Throughout this document, values are a machine-learned model's estimates of what the named functional would produce, not calculations or measurements. Some random noise has been added.

As for the Br_O-Sn_Ti complex in rutile (TiO2), the pair binding energy (positive = bound) for neutral pair from neutral constituents with surrogate DFT-HSE06 comes out at 0.0 eV.
Surrogate DFT-HSE06 puts the binding energy (positive if they attract) (between neutral defects) for Nb on Cu's site next to interstitial Pd in Cu2O (Pn-3m) at 2.49 eV.
Checked the surrogate DFT-HSE06 binding energy of the complex (neutral defects, isolated defects minus complex) for a defect pair of Zr incorporated on the Zn sublattice and Ag in an interstitial position in cubic zinc sulphide and got 0.5 eV.
The complex binding energy (energy released on pairing) for neutral pair from neutral constituents obtained with surrogate DFT-HSE06 for the Se vacancy paired with Ga substituting for Zn in ZnSe is 1.20 eV.
Note that the surrogate DFT-HSE06 E_b (neutral defects, positive if bound) for a vacancy of O next to Bi on O's site in α-Al2O3 (R-3c) is about 4.93 eV.
In the surrogate DFT-HSE06 description of a Mo_i-Te_As pair in zinc-blende gallium arsenide, the complex binding energy for neutral defects (positive = bound) is 0.3 eV.
With exchange and correlation described by surrogate DFT-HSE06, the defect-pair binding energy (all species neutral, positive for attraction) for an adsorbed sulfur atom as a nearest neighbour of nitrogen at a site normally held by S in single-layer MoS2 is about 1.58 eV.
As for an O self-interstitial next to substitutional F on the O site in monoclinic ordered Hf0.5Zr0.5O2 (Pc, modeled as an ordered alloy), the binding energy (positive if they attract) (between neutral defects) with surrogate DFT-HSE06 comes out at 3.5 eV.
We consider an interstitial Co atom next to a Ni-on-Ga substitution in cubic gallium(III) arsenide, for which the surrogate DFT-HSE06 binding energy Eb for neutral pair from neutral constituents (positive = bound) is 0.9 eV.
In this work, the pair binding energy for neutral defects (positive means attraction) for a complex of a La-on-Si substitution and a Si-site vacancy in beta-silicon nitride at the surrogate DFT-HSE06 level is about 4.2 eV.
Based on surrogate DFT-HSE06, the association energy (positive if bound) for neutral pair from neutral constituents for a H_N-O_N pair in hexagonal BN is estimated at 4.2 eV.
For reference, the surrogate DFT-HSE06 binding energy (positive means attraction) for neutral pair from neutral constituents for Cd_W–Ru_W in 2H-WSe2 is 1.1 eV.
What does surrogate DFT-HSE06 give for the E_bind (neutral defects, isolated defects minus complex) of a nearest-neighbor Bi_S–Cu_i pair in zinc-blende ZnS (No. 216)? about 2.8 eV.
Within the surrogate DFT-HSE06 approximation, the pairing energy (neutral pair from neutral constituents, energy cost of separating the pair) for a nearest-neighbor Cr(Zr)–H(O) pair in HZO (Pc, ordered alloy) takes the value about 0.51 eV.
For interstitial N next to interstitial Na in zinc-blende AlAs (F-43m), the binding energy (neutral pair from neutral constituents, positive = bound) at the surrogate DFT-HSE06 level of theory is about 2.09 eV.
